These calculated values have been blurred a little, so none is exact

1. baddeleyite-type HfO2, nearest-neighbor C_O–Nb_Hf pair: approximate HSE triple donor level (+3/+2) above Ev 2.59 eV
2. low quartz (SiO2), nearest-neighbor N_O–Zr_Si pair: approximate HSE pairing energy (energy cost of separating the pair) for EF = Ev + Eg/2 -0.08 eV
3. rhombohedral YOF in R-3m, rhombohedral, diffusion of interstitial Ru, singly positive, unpaired electrons: 1: approximate HSE (remark: The lowest form's or the saddle's largest moves, in the smaller cell and then in HSE06, add up to over 0.8 Å, so HSE06's value is less sure) barrier to migration along the (0 0 1) plane 3.07 eV
4. θ-Al2O3 in C2/m, monoclinic, nearest-neighbor V_O–V_O pair: approximate HSE transition level (+2/0) above Ev 3.46 eV
5. zinc-blende InP in F-43m, S on P's site next to Zn on In's site: approximate HSE pairing energy (energy cost of separating the pair) for (S_P–Zn_In)^{0} formed from S_P^{+1} + Zn_In^{-1} -0.05 eV
6. ordered crystalline InGaZnO4 in P2/m, monoclinic, diffusion of interstitial Sn, net charge +4: approximate r²SCAN (remark: In r2SCAN a form with the displaced host atom further from the guest, or the host further rearranged, lies up to 0.9 eV below the lowest compact form) migration barrier along [0 1 0] 1.27 eV
7. h-BN in P63/mmc, hexagonal, nearest-neighbor N_B–O_N pair: approximate HSE (remark: some electrons of N_B–O_N(-2) may be the host's own; the host may rearrange around N_B(-1)) pairing energy (energy cost of separating the pair) for n-type limit, EF = Ec 5.14 eV
8. ordered Hf0.5Zr0.5O2 in Pc, monoclinic, nearest-neighbor La_Hf–Si_Hf pair, ordered alloy structure: approximate HSE (remark: some electrons of La_Hf–Si_Hf(-3) may be the host's own; some electrons of Si_Hf(-2) may be the host's own) pairing energy (energy cost of separating the pair) for (La_Hf–Si_Hf)^{-3} formed from La_Hf^{-1} + Si_Hf^{-2} 0.36 eV
9. cubic diamond (C), nearest-neighbor O_C–V_C pair: approximate HSE pairing energy (energy cost of separating the pair) for (O_C–V_C)^{+1} formed from O_C^{+1} + V_C^{0} 5.3 eV
10. 3C-SiC in F-43m, cubic, diffusion of interstitial Ge, net charge +4: approximate r²SCAN E_mig for 3D diffusion 3.89 eV
11. monoclinic ZrO2, nearest-neighbor Al_Zr–C_O pair: approximate HSE (remark: the host may rearrange around Al_Zr–C_O(+5); Al_Zr–C_O(+5) may not be converged) transition level (+5/+3) above Ev 2.03 eV
12. Ga1 N1, nearest-neighbor C_Ga–V_Ga pair: approximate HSE acceptor level (0/-1) above Ev 1.6 eV